Migration of the nickel vacancy in Zn3NiBi4B4 [P3_221, #154] (path: the easiest) was studied in ML-r2SCAN on a learned potential's paths, where its activation energy for migration equals 2.02 eV.

Migration of the oxygen vacancy in Gd3Lu13O24 [C2, #5] (ion charge: -2, path: the easiest) was studied in ML-r2SCAN on a learned potential's paths, where its activation energy for migration equals 1.16 eV.

Zn migration by the vacancy mechanism in Hf2ZnN [P63/mmc] (path: the easiest) was studied in ML-r2SCAN on a learned potential's paths, where its activation energy for migration equals 0.52 eV.

Within ML-HSE06 on a learned potential's paths, migration of the dysprosium vacancy in Dy2O3 (dysprosia) [Ia-3, #206] (ion charge: 3, path: the easiest) is found to have an activation energy for migration of 2.52 eV.

Within ML-r2SCAN+rVV10 on a learned potential's paths, bismuth hopping between interstitial positions in Bi2Te3 (bismuth(III) telluride) [P6_3mc, #186] (ion charge: 1, path: the easiest) is found to have an activation energy for migration of 1.04 eV.

Migration of the iron vacancy in Fe5AlSi4 [P2_12_12_1, #19] (path: the easiest) was studied in ML-r2SCAN on a learned potential's paths, where its activation energy for migration equals 2.03 eV.

Within ML-r2SCAN+U on a learned potential's paths, migration of the nickel vacancy in NiAl2O4 (nickel aluminum oxide) [I4_1md, #109] (ion charge: 2, path: the easiest) is found to have an activation energy for migration of 1.30 eV.

Within ML-r2SCAN+U on a learned potential's paths, Ag migration by the vacancy mechanism in Ag2NiBiF7 [Imm2] (charge: 1, path: the easiest) is found to have an activation energy for migration of 0.28 eV.

Zinc hopping between interstitial positions in Fe7Zn [I4/mmm, #139] (path: the easiest) was studied in ML-r2SCAN on a learned potential's paths, where its activation energy for migration equals 0.20 eV.

Barium hopping between interstitial positions in Ba3B2O6 [I4/mmm, #139] (ion charge: 2, path: the easiest) was studied in ML-r2SCAN on a learned potential's paths, where its activation energy for migration equals 0.53 eV.

Within ML-HSE06 on a learned potential's paths, Li migration by the vacancy mechanism in LiMnFeF6 [P321] (charge: 1, path: the easiest) is found to have an activation energy for migration of 0.47 eV.

Within ML-r2SCAN on a learned potential's paths, migration of the nitrogen vacancy in Th2Ga2CoAsN5 [P4mm, #99] (path: the easiest) is found to have an activation energy for migration of 1.09 eV.